Machine-learning estimates, not calculations

With estimated r2SCAN+rVV10, we obtain for P4/mmm TiAl(001) on I4/m Ga2Te5(100) (remark: this method failed a lab check: work of separation) a work per unit area to separate the interface into two free surfaces of 2.7 J/m².

With estimated r2SCAN+rVV10, we obtain for a film of tetragonal Nb₃Si(100) on tetragonal MoO₂(100) a work per unit area to separate the interface into two free surfaces of 3 J/m².

With estimated r2SCAN+rVV10, we obtain for a film of hexagonal Sm(0001) on rhombohedral Ga₂O₃(0001) (remark: this method failed a lab check: work of separation) a work per unit area to separate the interface into two free surfaces of 2.8 J/m².

Calculations on a film of CsCl-type NdCd(100) on cubic LuMg(110) with estimated r2SCAN+rVV10 yield a work per unit area to separate the interface into two free surfaces of 2 J/m².

With estimated r2SCAN+rVV10, we obtain for a film of monoclinic MnPS₃(001) on 4H-CdBr₂(0001) a work per unit area to separate the interface into two free surfaces of 0.2 J/m².

With estimated r2SCAN+rVV10, we obtain for a film of α-Ti₃SiC₂(0001) on cubic LaSb(100) a work per unit area to separate the interface into two free surfaces of 2.3 J/m².

Calculations on the Ru(0001)/CaO(001) interface with estimated r2SCAN+rVV10 (remark: this method failed a lab check: a work of adhesion's change between two substrates) yield a reversible work per unit area to separate the interface into two free surfaces of 1 J/m².

With estimated r2SCAN+rVV10, we obtain for a film of hcp Os(0001) on cubic LaRu₂(100) a work per unit area to separate the interface into two free surfaces of 4.1 J/m².

With estimated r2SCAN+rVV10, we obtain for I4/mcm Co2B(110) on I4/mmm In(001) a work per unit area to separate the interface into two free surfaces of 3.1 J/m².

With estimated r2SCAN+rVV10, we obtain for Ibam Ba2ZnSb2(110) on P6/mmm Li3N(10-10) a work per unit area to separate the interface into two free surfaces of 0.7 J/m².

Calculations on a film of bcc Nb(100) on trigonal ZrSe₂(0001) with estimated r2SCAN+rVV10 (remark: this method failed a lab check: work of separation) yield a work per unit area to separate the interface into two free surfaces of 2.2 J/m².

With estimated r2SCAN+rVV10, we obtain for a film of TiSi₂(001) [Fddd] on tetragonal PrOI(001) (remark: this method failed a lab check: work of separation) a work per unit area to separate the interface into two free surfaces of 0.3 J/m².

Calculations on a film of cubic Ca(100) on tetragonal TaO₂(110) with estimated r2SCAN+rVV10 yield a work per unit area to separate the interface into two free surfaces of 1.9 J/m².

With estimated r2SCAN+rVV10, we obtain for a film of orthorhombic FeSe₂(001) on orthorhombic Li₂PdO₂(001) a work per unit area to separate the interface into two free surfaces of 0.5 J/m².

With estimated r2SCAN+rVV10, we obtain for a film of tetragonal KN₃(001) on pyrite-type PtAs₂(100) a work per unit area to separate the interface into two free surfaces of 0.6 J/m².

Calculations on a film of Heusler Co₂MnGe(110) on rhombohedral NaHF₂(011̄2) with estimated r2SCAN+rVV10 (remark: this method failed a lab check: work of separation) yield a work per unit area to separate the interface into two free surfaces of 0.5 J/m².

Calculations on a film of orthorhombic PtGe(001) on fcc Cu(110) with estimated r2SCAN+rVV10 yield a work per unit area to separate the interface into two free surfaces of 2.7 J/m².

With estimated r2SCAN+rVV10, we obtain for a film of cubic SrTl(110) on trigonal BaZnO₂(011̄2) (remark: this method failed a lab check: work of separation) a work per unit area to separate the interface into two free surfaces of 1.4 J/m².

Calculations on the CuPd(110)/ScN(001) interface with estimated r2SCAN+rVV10 (remark: this method failed its lab check) yield a reversible work per unit area to separate the interface into two free surfaces of 1.8 J/m².

With estimated r2SCAN+rVV10, we obtain for a film of cubic Ge(100) on monoclinic Pb₂O₃(101̄) a work per unit area to separate the interface into two free surfaces of 1.9 J/m².

Calculations on a film of body-centered tetragonal In(101) on hexagonal Co(101̄0) with estimated r2SCAN+rVV10 yield a work per unit area to separate the interface into two free surfaces of 2.5 J/m².

With estimated r2SCAN+rVV10, we obtain for a film of hexagonal Zn(0001) on orthorhombic Nb₂B₃(111) a work per unit area to separate the interface into two free surfaces of 2.4 J/m².

Calculations on a film of cubic AlP(100) on tetragonal BaSrTi₂O₆(100) [perovskite (110)] with estimated r2SCAN+rVV10 yield a work per unit area to separate the interface into two free surfaces of 1.4 J/m².

Calculations on a film of orthorhombic Zr₂Se(010) on orthorhombic Cu₂SnTe₃(010) with estimated r2SCAN+rVV10 yield a work per unit area to separate the interface into two free surfaces of 2.1 J/m².

With estimated r2SCAN+rVV10, we obtain for Fddd TiSi2(111) on P4/mmm TiAl(001) a work per unit area to separate the interface into two free surfaces of 4.2 J/m².

Calculations on Fm-3m DyH2(111) on Pmmn Cu3Sn(100) with estimated r2SCAN+rVV10 yield a work per unit area to separate the interface into two free surfaces of 1.8 J/m².

With estimated r2SCAN+rVV10, we obtain for a film of tetragonal PtS(100) on orthorhombic CaCl₂(100) a work per unit area to separate the interface into two free surfaces of 0.5 J/m².

Calculations on the Ta(110)/V-terminated SrVO₃(001) interface with estimated r2SCAN+rVV10 (remark: this method has passed no lab check, and failed one on pairs that react) yield a reversible work per unit area to separate the interface into two free surfaces of 3.6 J/m².

With estimated r2SCAN+rVV10, we obtain for a film of hexagonal Zr(101̄1) on stannite Cu₂CdSnTe₄(103) (remark: this method failed a lab check: work of separation) a work per unit area to separate the interface into two free surfaces of 2.6 J/m².

With estimated r2SCAN+rVV10, we obtain for R-3m TlSbTe2(0001) on I4/m Ga2Te5(100) a work per unit area to separate the interface into two free surfaces of 0.3 J/m².

With estimated r2SCAN+rVV10, we obtain for P63/mmc Ti(10-11) on Pm-3m TiRe(100) a work per unit area to separate the interface into two free surfaces of 6.5 J/m².

With estimated r2SCAN+rVV10, we obtain for Cmmm Ta5B6(010) on Pnnm CuSe2(101) a work per unit area to separate the interface into two free surfaces of 2.3 J/m².